formula  symmetry  theory  color coordinate L*
CsBaCe₄Ag₂Au₆  Imm2  ML-r²SCAN  77
Ba₄Sr₂Sn₂GeAs₁₂Au₉  P1  ML-r²SCAN  72
Ca₃Sn₂As₄  C2/m  ML-r²SCAN  70
Pd₈GaBi₂  C2/m  ML-r²SCAN  81
La2Ni3CuY4  P-4m2  ML-r²SCAN  78
ordered Mg₁.₅Zn₀.₅Cu  P4/mmm  ML-r²SCAN  94
ZrZn₁₄S  P4mm  ML-r²SCAN  86
TiBa₃Fe₄O₁₂  Im-3  ML-r2SCAN+U  54
Sn₅Sb  P6/mmm  ML-r²SCAN  93
ZrTiAg₈Pt₄  C2  ML-r²SCAN  81
Sb2AsP  Pm  ML-r2SCAN+rVV10  84
BaCu₂Al  R-3m  ML-r²SCAN  82
Hf₂Fe₇CoRu₃  I4/mmm  ML-r²SCAN  80
Ti5Nb3Al6  P4/mmm  ML-r²SCAN  79
Tm₂Mn₃Ge  P6₃/mmc  ML-r²SCAN  76
Sc6Zn4Si3Au3  P-1  ML-r²SCAN  76